## SrSmCuS3 (strontium samarium copper sulfide) (Pnma, orthorhombic)
ML-DFT (r2SCAN) results
remark: 4f levels left out
pressure coefficient of the band gap dE_g/dP: -17 meV/GPa

## C14H10BrNS (P-1, triclinic)
ML-r2SCAN+rVV10 results
pressure coefficient of the band gap dE_g/dP: -108 meV/GPa

## Ba2HoCl7 (barium holmium chloride) (P21/c, monoclinic)
ML-r2SCAN+rVV10 results
remark: 4f levels left out
pressure coefficient of the band gap dE_g/dP: -23 meV/GPa

## AgCoAlF6 (silver cobalt aluminum fluoride) (P-31c, trigonal)
ML-r2SCAN+U results
pressure coefficient of the band gap dE_g/dP: -43 meV/GPa

## NiWF6 (R-3)
ML-r2SCAN+U results
pressure coefficient of the band gap dE_g/dP: -3 meV/GPa

## RuPSe4 (P-1, triclinic)
ML-r2SCAN+rVV10 results
pressure coefficient of the band gap dE_g/dP: -85 meV/GPa

## BaRu2O4 (barium ruthenium oxide) (R3m, rhombohedral)
ML-r2SCAN+U results
pressure coefficient of the band gap dE_g/dP: -3 meV/GPa

## RbK2CuF8 (rubidium potassium copper fluoride) (P2/m, monoclinic)
ML-DFT (r2SCAN) results
pressure coefficient of the band gap dE_g/dP: -32 meV/GPa

## RbPr2(SO4)2F3 (C2/c)
ML-DFT (r2SCAN) results
remark: 4f levels left out
pressure coefficient of the band gap dE_g/dP: 54 meV/GPa

## PdAs2S4 (P21/c)
ML-r2SCAN+rVV10 results
pressure coefficient of the band gap dE_g/dP: -139 meV/GPa

## Zn3Fe3Mo2F28 (zinc iron molybdenum fluoride) (I-42d, tetragonal)
ML-r2SCAN+U results
pressure coefficient of the band gap dE_g/dP: -32 meV/GPa

## AgNbP2O6(P2O7) (P212121, orthorhombic)
ML-DFT (r2SCAN) results
pressure coefficient of the band gap dE_g/dP: -30 meV/GPa

## NaSnClF2 (P21/m, monoclinic)
ML-DFT (r2SCAN) results
pressure coefficient of the band gap dE_g/dP: -99 meV/GPa

## NaSr2VF11 (sodium strontium vanadium fluoride) (C2/m, monoclinic)
ML-r2SCAN+U results
pressure coefficient of the band gap dE_g/dP: -18 meV/GPa

## SrAg2F8 (strontium silver fluoride) (I-4, tetragonal)
ML-DFT (r2SCAN) results
pressure coefficient of the band gap dE_g/dP: -16 meV/GPa

## ScSbO4 (Pnc2, orthorhombic)
ML-DFT (r2SCAN) results
pressure coefficient of the band gap dE_g/dP: 42 meV/GPa